Predictions of a model fitted to DFT for known or invented materials

formula & symmetry & method & remark & result \\
\hline
La₄GeTe₃ & Cmmm, no. 65 & ML-r2SCAN+rVV10 & - & Debye characteristic temperature 233 K \\
FeCo(110) (Pm3̄m)/B(112̄0) (R3̄m) & - & ML-r2SCAN+rVV10 with HSE06 band edges & this method failed a lab check & Schottky barrier Φp 0.15 eV \\
FeAsTeO₆ & P3̄1c, no. 163 & ML-hybrid DFT (HSE06) & - & optical anisotropy Δn 0.157 \\
SrCaAuSn & F-43m & ML-r2SCAN+rVV10 & - & predicted electronic band gap Eg with SOC included 0.00 eV \\